compound & space group & case & theory & result \\
\hline
Th3SeS2 & I4/mmm, tetragonal & neutral S monovacancy, S-rich & ML-r2SCAN & defect formation energy 4.34 eV \\
ZnRh2SiS6 & P21/c & - & ML-r²SCAN+rVV10 & shear modulus μ 42.8 GPa \\